Task: estimate the ML-r2SCAN shifted to the HSE06 gap result for O8TaTi2Y (C2/m, #12).
Answer: direct absorption onset at α = 1 μm⁻¹ 4.34 eV

Q: What does ML-r2SCAN+U shifted to the HSE06 gap give for FeLiO3Y (P1, #1)?
A: The ideal solar cell efficiency for a 0.5 μm thick absorber with direct absorption only is 2.1 %.

Q: What does ML-r2SCAN give for C4O2N10 (P21/c)?
A: The sum of IR intensities is 3021 km/mol.

Q: What does ML-r2SCAN give for CrGa2Hf (Pmma, #51)?
A: The magnetic polarization J is 0.003 T.